Estimates, from a fitted model

ML-estimated band gap [eV]
C0.9As0.1O2: 4.84
Cu0.18Ag0.82In5S8: 1.57
RbLaS1.8Se0.2 [R-3m]: 3.57
SmAs2BrO4: 2.94
Pr3MoO6Br3 [#176]: 2.81
CuHgSeI: 1.72
RbLaP4O12: 7.80
RbHgI3: 2.55
HfO1.88Te0.12: 3.89
AgH: 2.02
Cs0.15Tl0.85InTe2: 0.87
Y4BrCl3O4: 5.98
H2Ge6O13: 4.93
RbNiI3 [#194]: 1.48
Rb2AgBi(ClBr2)2: 2.36
PrGa0.18In2.82S6: 1.35
NiGa2S0.05Se3.95: 1.18
Y4GaAsS9: 2.23
Cu0.675Ga0.589Si0.031Ge0.365S2: 2.32
Li1.9Na0.1CdGe3S8: 3.15
La1.84Ga0.16S3: 2.65
CaTi2BaO6: 3.43
Sr0.6Zn0.4Ga2Te4: 1.24
DyB3O5: 5.92
Sr3MgGeO6: 5.05
SmAs(GeS4)2: 2.47
CaO0.95S0.05: 6.22
BaLa2O3.92S0.08 [#62]: 4.72
KGaTe2: 1.65
AgPSe2: 1.89
RbGaTeS: 2.34
Ce0.92Pr0.08O2 [#225]: 3.12